Task: estimate the ML-DFT-PBEsol result for Sc3AuSi3 in Pnma.
Answer: bulk modulus 114 GPa

Q: What does ML-DFT (r2SCAN) give for ordered Mg₀.₇₅Cd₀.₂₅Te₀.₂₅S₀.₇₅ in R3, no. 146?
A: The bulk modulus is 51.7 GPa.